Surrogate-model predictions

| crystal | system | theory | remark | transition level ε(-/+) measured from the VBM [eV] |
|---|---|---|---|---|
| zinc blende gallium monoarsenide | pair made of a Cl-on-As substitution and a Si-on-As substitution | ML-estimated HSE06 hybrid DFT | shallow levels aren't counted | 1.21 |